BiFe(AlO3)2 (space group R-3)
functional: ML-r²SCAN+U
ab-plane effective electron mass: 14.4 m_e

TcBaH9 (space group P63/mmc)
functional: ML-r2SCAN meta-GGA
ab-plane effective electron mass: 1.58 m_e

InAg3S2 (space group R-3m)
functional: ML-r2SCAN meta-GGA
ab-plane effective electron mass: 0.40 m_e

Zn3Mg4F14 (space group P-62m)
functional: ML-r2SCAN meta-GGA
ab-plane effective electron mass: 0.56 m_e